Machine-learning estimates, not calculations

cubic PtAl(100) with an A15 W(110) overlayer / ML-predicted r²SCAN+rVV10 / ideal work of separation (W<sub>sep</sub>) 4 J/m²
tetragonal Mo<sub>2</sub>B(001) with a body-centered cubic Nb(110) overlayer / ML-predicted r²SCAN+rVV10 / ideal work of separation (W<sub>sep</sub>) 5.2 J/m²
Pm-3m HfIr3(100) on F-43m GaAs(110) / ML-predicted r²SCAN+rVV10 (remark: this method failed a lab check: work of separation) / ideal work of separation (W<sub>sep</sub>) 3.4 J/m²
orthorhombic Ca<sub>2</sub>Ge(100) with a tetragonal Ta<sub>3</sub>B<sub>2</sub>(110) overlayer / ML-predicted r²SCAN+rVV10 (remark: this method failed a lab check: work of separation) / ideal work of separation (W<sub>sep</sub>) 2.3 J/m²
R-3m HgIn(10-14) on C2/m As2Te3(001) / ML-predicted r²SCAN+rVV10 (remark: this method failed a lab check: work of separation) / ideal work of separation (W<sub>sep</sub>) 0.7 J/m²
cubic Fe(111) with a tetragonal TiAlN<sub>2</sub>(001) [rock salt (100)] overlayer / ML-predicted r²SCAN+rVV10 / ideal work of separation (W<sub>sep</sub>) 3.2 J/m²
trigonal La<sub>2</sub>O<sub>2</sub>S(01-11) with a cubic SrTiO<sub>3</sub>(100) overlayer / ML-predicted r²SCAN+rVV10 / ideal work of separation (W<sub>sep</sub>) 1.5 J/m²
P63/mcm Ta5N6(0001) on P63/mmc Hf2S(0001) / ML-predicted r²SCAN+rVV10 / ideal work of separation (W<sub>sep</sub>) 2.8 J/m²
tetragonal AlInAs<sub>2</sub>(001) [zincblende (100)] with an orthorhombic Pb<sub>2</sub>OClF(010) overlayer / ML-predicted r²SCAN+rVV10 / ideal work of separation (W<sub>sep</sub>) 0.5 J/m²
tetragonal V<sub>3</sub>B<sub>2</sub>(100) with an orthorhombic Ta<sub>3</sub>S<sub>2</sub>(010) overlayer / ML-predicted r²SCAN+rVV10 / ideal work of separation (W<sub>sep</sub>) 2.1 J/m²
tetragonal Si<sub>3</sub>Ge(112) [diamond structure (110)] with an orthorhombic perovskite GdGaO<sub>3</sub>(100) overlayer / ML-predicted r²SCAN+rVV10 / ideal work of separation (W<sub>sep</sub>) 2 J/m²
cubic ZnSe(110) with a tetragonal Nb<sub>5</sub>Se<sub>4</sub>(100) overlayer / ML-predicted r²SCAN+rVV10 (remark: this method failed a lab check: work of separation) / ideal work of separation (W<sub>sep</sub>) 0.2 J/m²